Approximate values: calculated results with some random noise added.

In this work, the Eb (neutral defects, > 0 is attractive) for a complex of substitutional B on the Mg site and substitutional Ti on the Mg site in rocksalt MgO (remark: B_Mg–Ti_Mg can rearrange into a lower defect) at the approximate HSE06 level is about 0.76 eV.
The approximate r²SCAN impurity-vacancy binding energy (positive for attraction) for diffusion of the Ge(Rh)-V(Rh) complex in fcc Rh is 0.22 eV.
The partitioning energy (bulk In0.5Ga0.5As minus bulk InP) that approximate r²SCAN assigns to interfacial S occupying As or P lattice sites in the In0.5Ga0.5As/InP(001) heterostructure (1.43×10¹⁴ atoms/cm²) is 0.03 eV.
System: CaTi2O4 (001) deposited on Ar (110) (remark: this method failed a lab check: a barrier's change between two metals on one substrate); functional: approximate r2SCAN+rVV10 with HSE06 band edges; n-type barrier height: 1.87 eV.
With the approximate HSE06 functional, the Eb (n-type limit, EF = Ec, > 0 is attractive) for Sn on Hf's site next to Sn on Hf's site in monoclinic HfO2 (P21/c) (remark: some electrons of Sn_Hf–Sn_Hf(-4) may be the host's own; the host may rearrange around Sn_Hf–Sn_Hf(-4)) works out to -0.61 eV.
The interface segregation energy with respect to a bulk-like site in In0.25Ga0.75N obtained with approximate HSE06 for substitutional Bi on the N site at the In0.25Ga0.75N/GaN(0001) interface (2.85×10¹⁴ atoms/cm²) is -0.06 eV.
The approximate r2SCAN+rVV10 with HSE06 band edges functional places the p-type barrier height for Ni (111) deposited on YOF (0001) (remark: this method failed a lab check: a barrier's change between two metals on one substrate) at about 3.63 eV.
[approximate r²SCAN] The ΔEm for 3D migration for Sb hopping between interstitial positions in diamond-cubic Si (q=+1) (remark: In r2SCAN a form with the displaced host atom further from the guest, or the host further rearranged, lies up to 0.3 eV below the lowest compact form) is 0.68 eV.
Method: approximate r²SCAN; property: interface segregation energy with respect to a bulk-like site in GaN; structure: substitutional P on the N site at the Al0.25Ga0.75N/GaN(0001) interface (0.71×10¹⁴ atoms/cm²); value: about -0.08 eV.
For the interfacial work of separation for Au(111) on NiGe(111) (MnP structure), the approximate r2SCAN+rVV10 value is 2.0 J/m2.
If approximate r2SCAN (VASP, relaxed) is used for the aluminum interstitial at site 2, surrounded by 4 Ge and 1 Si atoms, in an amorphous Ti0.50(Si,Ge)0.50 contact layer on Si0.5Ge0.5 (sample 11), the resulting segregation energy with respect to a bulk site is -0.16 eV.
The Eb ((B(Al)-Zr(Al))^{••} formed from B(Al)^{•} + Zr(Al)^{•}, > 0 is attractive) obtained with approximate PBE0 for a complex of substitutional B on the Al site and substitutional Zr on the Al site in w-AlN is -0.06 eV.
For an InP/AlSb0.5625P0.4375 heterostructure, (001) orientation, at the in-plane lattice constant of InP, approximate HSE06 + spin-orbit coupling gives the conduction band lineup (AlP0.4375Sb0.5625 measured from InP) as 0.2 eV.
For reference, the approximate r²SCAN interface segregation energy with respect to a bulk-like site in In0.25Ga0.75N for H_i at the In0.25Ga0.75N/GaN(0001) heterointerface (0.95×10¹⁴ atoms/cm²) is -0.1 eV.
